ML estimates (not first-principles results).

[ML-r²SCAN+rVV10 on a learned potential's paths] SnCd2Se4 (No. 74), tin diffusion via vacancies, path: the easiest: activation energy for migration = 0.92 eV
[ML-HSE06 on a learned potential's paths] CdCu2SiSSe3 (No. 8), copper diffusion via vacancies, ion charge: 1, path: the easiest: activation energy for migration = 0.85 eV
[ML-HSE06 on a learned potential's paths] SrLaCuSe2S (Cmcm), Sr migration by the vacancy mechanism, charge: 1, path: the easiest: activation energy for migration = 1.27 eV
[ML-HSE06 on a learned potential's paths] ZrO2 (No. 61), oxygen diffusion via vacancies, ion charge: -2, path: the easiest: activation energy for migration = 0.71 eV